Neural-network predictions for possibly hypothetical materials:

compound; functional; minimum distance across the interface d_min [Å]
rhombohedral RbTbS2(0001)/hexagonal MoS2(0001) interface; ML-r²SCAN+rVV10; 3.42
orthorhombic GeAsSe(001)/α-Bi2Ti4O11(100) interface; ML-r²SCAN+rVV10; 3.05
Pnma LaLuO3(001) on P42/mnm ZnSb2O6(100); ML-r²SCAN+rVV10; 1.92
P41212 Ti5Si4(001) on I4/mcm Hf2Ge(211), fit 2; ML-r²SCAN+rVV10; 2.43
cubic RbH(110)/monoclinic In6S7(001) interface; ML-r²SCAN+rVV10; 1.79
orthorhombic Pb3O4(110)/hexagonal Sm(0001) interface, fit 2; ML-r²SCAN+rVV10; 2.20
rhombohedral Bi2Se3(0001)/hexagonal Nb2AlC(0001) interface; ML-r²SCAN+rVV10; 2.54
cubic CoSi(100)/trigonal SrMg2N2(10-11) interface, fit 3; ML-r²SCAN+rVV10; 1.80
monoclinic CuAl(11-2)/full-Heusler Co2FeAl(111) interface; ML-r²SCAN+rVV10; 2.31
Fd-3m C(111) on I4/mmm OsAl2(001); ML-r²SCAN+rVV10; 1.98
cubic Sc3InN(111)/CsCl-type YAg(111) interface; ML-r²SCAN+rVV10; 2.67
tetragonal GeO2(100)/monoclinic ZrSe3(001) interface; ML-r²SCAN+rVV10; 3.20